# Properties predicted by machine learning for materials that may not exist

Within ML-DFT-r2SCAN, rhombohedral Ca₅Nb₄O₁₅ [R3m, #160] is found to have an electronic contribution to the dielectric constant of 4.59.
tetragonal AgIn₂LiTe₄ [I4̄, #82] was studied in ML-DFT-r2SCAN, where its electronic contribution to the dielectric constant from r2SCAN equals 7.69.
tetragonal Hf₃O₁₀Sr₄ [I4/mmm, #139] was studied in ML-DFT-r2SCAN, where its electronic contribution to the dielectric constant from r2SCAN equals 3.91.
Within ML-DFT-r2SCAN, monoclinic Ba₂₄Cr₇MoO₄₈ [Cm, #8] is found to have an electronic contribution to the dielectric constant from r2SCAN of 3.96.
trigonal BaCu₂GeSe₂Te₂ [P3m1, #156] was studied in ML-DFT-r2SCAN, where its electronic contribution to the dielectric constant from r2SCAN equals 10.9.
triclinic B₂NiO₆Sn [P1, #1] was studied in ML-r2SCAN+U and HSE06, where its electronic contribution to the dielectric constant equals 3.51.
Within ML-DFT-r2SCAN, GeOSe [P213] is found to have an electronic contribution to the dielectric constant of 4.98.
Within ML-DFT-HSE06, orthorhombic GeMnO₄Pd [Pnma, #62] is found to have an electronic contribution to the dielectric constant of 4.69.
tetragonal Ba₂CsH₅Mg₂S₄Sr₂ [I4/mmm, #139] was studied in ML-DFT-r2SCAN, where its electronic contribution to the dielectric constant from r2SCAN equals 4.13.
orthorhombic S₂SnZn [Pna2₁, #33] was studied in ML-r2SCANh, where its electronic contribution to the dielectric constant equals 7.04.
Within ML-DFT-HSE06, orthorhombic LaNO₄ [Pcca, #54] is found to have an electronic contribution to the dielectric constant of 3.21.
monoclinic HO₂Sc [P2₁/m, #11] was studied in ML-DFT-HSE06, where its electronic contribution to the dielectric constant equals 3.45.
Cu2MgSn3S8 [R-3m] was studied in ML-HSE06, on the structure from r2SCAN+rVV10, where its high-frequency dielectric constant (HSE06) equals 7.59.
tetragonal O₆P₄S₄ [I4̄c2, #120] was studied in ML-DFT-r2SCAN, where its electronic contribution to the dielectric constant from r2SCAN equals 2.84.
Within ML-r2SCANh, Ra2CaTh12Zr6O39 [P-421m] is found to have an electronic contribution to the dielectric constant of 4.20.
Within ML-DFT-HSE06, rhombohedral CrH₆K₃O₆ [R3̄c, #167] is found to have an electronic contribution to the dielectric constant of 2.47.
Within ML-DFT-HSE06, hexagonal Al₉BCaO₁₈Ti [P6₃/m, #176] is found to have an electronic contribution to the dielectric constant of 3.25.
monoclinic Al₂Cu₂Se₃Te [C2, #5] was studied in ML-DFT-r2SCAN, where its electronic contribution to the dielectric constant equals 7.42.
monoclinic CuO₁₂RbU₂V₂ [P2₁/c, #14] was studied in ML-DFT-r2SCAN, where its electronic contribution to the dielectric constant from r2SCAN equals 4.10.
Rb4Sb2MnCl12 [R-3m] was studied in ML-r2SCAN+U+rVV10 and HSE06, where its electronic contribution to the dielectric constant equals 3.24.
Within ML-DFT-r2SCAN, orthorhombic N₂O₃Ti₃ [Cmcm, #63] is found to have an electronic contribution to the dielectric constant of 7.74.
Within ML-HSE06, on the structure from r2SCAN+U, monoclinic NbO₇V₃ [C2, #5] is found to have an electronic contribution to the dielectric constant of 5.54.
Sr2Ti3O8 [C2/m] was studied in ML-r2SCAN+U and HSE06, where its electronic contribution to the dielectric constant equals 4.10.
orthorhombic Cs₃H₅Ni [Cmcm, #63] was studied in ML-DFT-r2SCAN, where its electronic contribution to the dielectric constant equals 3.67.